Estimated by a model fitted to DFT

[ML-predicted r2SCAN+rVV10] Ni(111) on AlF3(10−10) (rhombohedral trifluoride structure) (remark: this method failed a lab check: a work of adhesion's change between two substrates): work of interfacial separation per unit area = 0.75 J/m²
[ML-predicted r2SCAN+rVV10] FeB(210) on a CoGa(110) substrate: interface separation energy = 3.3 J/m²
[ML-predicted r2SCAN+rVV10] Nb5N6(0001) on a LaCu2(10-10) substrate: interface separation energy = 2.57 J/m²
[ML-predicted r2SCAN+rVV10] In(001) on a SmSF(001) substrate (remark: this method failed a lab check: work of separation): interface separation energy = 0.63 J/m²